Output of a DFT surrogate for materials that may not exist (not simulated directly).

1. crystalline Ru3Ir electrode on amorphous HfO2: ML-DFT-r2SCAN (remark: a learned potential made the glass; this method failed a lab check) gate electrode EWF 4.7 eV
2. orthorhombic LaO2TeY (Pnnm), (102) face: ML-r2SCAN+rVV10 ionization potential 3.9 eV
3. junction between ZnSe0.875Te0.125 and AlP, strained to AlP0.75Sb0.25 (001): ML-HSE06+SOC (remark: this method failed a lab check) VBO (ZnSe0.875Te0.125 relative to AlP) 0.2 eV
4. rhombohedral Cd2O8Pd3 (R-3m): ML-DFT-HSE06 high-frequency dielectric constant 6.2